Estimates, from a fitted model

One useful number: AlCu5 has an ML-estimated formation enthalpy of -0.10 eV/atom.
One useful number: Br2O5 has an ML-estimated formation enthalpy of 0.03 eV/atom.
One useful number: NaSmF4 has an ML-estimated formation enthalpy of -4.01 eV/atom.
One useful number: SnSiO4 has an ML-estimated formation enthalpy of -2.53 eV/atom.